- InRhO<sub>3</sub> (No. 11): ML-r²SCAN+D4 shear modulus 57 GPa
- C₂₀H₁₂AgN₃O₃ (P-1): ML-r²SCAN+rVV10 hole mass 7.8 m_e
- amorphous Ta0.7Ga0.3O1.6N0.4 on 4H-SiC: ML-r²SCAN with hybrid band edges (remark: a learned potential made the glass; this method failed a lab check) electron barrier 0.05 eV
- CuAl<sub>3</sub>Te<sub>5</sub> (No. 1): ML-r²SCAN and r²SCAN+rVV10 static dielectric constant 9.7